Machine-learning estimates, not calculations

1. Pnma Cr3C2(001) on I4/mmm Ba2ZrS4(001): ML-estimated r2SCAN+rVV10 (remark: this method failed a lab check: work of separation) work of separation 1.64 J/m²
2. barium stannate (100) [Pm-3m] on KDyS₂ (10-14) [R-3m]: ML-estimated r2SCAN+rVV10 work of separation 1.83 J/m²
3. P63/mmc NbSe2(0001) on R-3m RbDyO2(0001): ML-estimated r2SCAN+rVV10 (remark: this method failed a lab check: work of separation) work of separation 0.48 J/m²
4. pentamolybdenum trisilicide (101) [I4/mcm] on Ti₅Se₄ (100) [I4/m]: ML-estimated r2SCAN+rVV10 work of separation 1.7 J/m²
5. Cmcm ScGe2(010) on Fm-3m KCl(110): ML-estimated r2SCAN+rVV10 (remark: this method failed a lab check: work of separation) work of separation 0.37 J/m²
6. thorium monotelluride (111) [Pm-3m] on tin (110) [I4₁/amd]: ML-estimated r2SCAN+rVV10 work of separation 2.14 J/m²
7. Pnma ZrGe(001) on P-3m1 Zr5Te6(10-10): ML-estimated r2SCAN+rVV10 work of separation 1.82 J/m²
8. zinc thioaluminate (100) [Fd-3m] on strontium oxide (100) [Fm-3m]: ML-estimated r2SCAN+rVV10 work of separation 0.75 J/m²
9. Be(0001) on BeAl2O4(100) (olivine structure): ML-estimated r2SCAN+rVV10 (remark: this method failed a lab check: a work of adhesion's change between two substrates) work of separation 1.76 J/m²
10. HfMo₂ (111) [Fd-3m] on TmTl (110) [Pm-3m]: ML-estimated r2SCAN+rVV10 work of separation 3.31 J/m²
11. beryllium (0001) [P6₃/mmc] on rubidium hexachlorostannate (111) [Fm-3m]: ML-estimated r2SCAN+rVV10 (remark: this method failed a lab check: work of separation) work of separation 0.2 J/m²
12. LaNi₂ (100) [Fd-3m] on neodymium aluminate (10-14) [R-3c]: ML-estimated r2SCAN+rVV10 (remark: this method failed a lab check: work of separation) work of separation 1.81 J/m²
13. zirconium silicon selenide (001) [P4/nmm] on cobalt disilicide (110) [Fm-3m]: ML-estimated r2SCAN+rVV10 work of separation 0.98 J/m²
14. yttrium dihydride (111) [Fm-3m] on Bi₄Se₃ (0001) [R-3m]: ML-estimated r2SCAN+rVV10 work of separation 1.43 J/m²
15. P4132 Mo3Al2C(110) on Pm-3m Ca3PN(110): ML-estimated r2SCAN+rVV10 (remark: this method failed a lab check: work of separation) work of separation 2.27 J/m²
16. iron rhodium (111) [Pm-3m] on Ni₂In₃ (0001) [P-3m1]: ML-estimated r2SCAN+rVV10 work of separation 3.42 J/m²